Crystal & Space group & System & Functional & Remark & Result \\
\hline
CsAlSbH & R3m & H vacancy & ML-DD-RSH-CAM & further charges may be stable & charge-state transition level (+1/0) referenced to the VBM 1.18 eV \\
LaNbSe$_4$ & P2/c & - & ML-r2SCAN+rVV10 & - & hole effective mass m$_p$* 0.58 m₀ \\
Sc$_{0.55}$Al$_{0.24}$Y$_{0.21}$O$_{1.5}$ glass & - & - & ML-r2SCAN & a learned potential made the glass & predicted bandgap energy with band tails included 4.11 eV \\
KAgCeTeSe2 & Cmcm & - & ML-HSE06 & - & predicted electronic band gap 1.03 eV \\
film of P4$_2$/mbc PdSe(100) on P4$_2$/mnm GeO$_2$(101) & - & - & ML-r2SCAN+rVV10 with HSE06 band edges & - & E$_v$(PdSe) - E$_v$(GeO$_2$) 2.09 eV \\
CuRu$_3$O$_{12}$ & R3c & - & ML-r2SCAN & without LO-TO splitting & ω$_{max}$(Γ) 988 cm^-1 \\
Cs6GaSnP5 & C2/m & (201) surface & ML-RPBE & - & DFT (RPBE) adsorption energy for H* 0.11 eV \\
amorphous 56.2La$_2$O$_3$-23.4SiO$_2$-20.3HfO$_2$ (mol%) & - & - & ML-r2SCAN with HSE06's shift & a learned potential made the glass; this method failed a lab check & predicted Tauc optical gap 5.35 eV \\